Neural-network predictions for materials that may not exist:

Formula; Symmetry; Functional; Predicted E_g [eV]
Nb₂MoMg₆; I4/mmm, No. 139; ML-r2SCAN; 0.00
Sc12MnVZn3Pb6N13; R3m; ML-PBEsol; 0.00
Nb₂WSi₂; P4/mbm, No. 127; ML-r2SCAN; 0.00
Mg₂Ni₂Al₂O₉; P-1, No. 2; ML-r2SCAN; 1.32
PPdSn2Te4; I-4m2; ML-r2SCAN+rVV10; 0.00
LaBi3Pb3Se3S9; R3c; ML-r2SCAN; 1.23
NbSb₅Fe₂; I4/mmm, No. 139; ML-r2SCAN; 0.00
CsK₃In₂I₆; C2/m, No. 12; ML-r2SCAN+rVV10; 3.14